Q: What does ML-DFT-r2SCAN give for the (1 0 0) GeIn4Te8 surface (space group F-43m, no. 216)?
A: The surface energy is 0.14 J/m².

Q: What does ML-DFT-r2SCAN give for the (0 1 0) CaZr4N6 surface (space group Cmcm, no. 63)?
A: The surface energy is 1.57 J/m².

Q: What does ML-r²SCAN+U give for a (0 0 1)-oriented surface of NiFeO(AsO4) (space group Pnma, no. 62)?
A: The surface energy is 0.92 J/m².

Task: estimate the ML-DFT-r2SCAN result for the (10-12) surface of TiZr2C3 (space group P-3m1).
Answer: surface energy 1.69 J/m²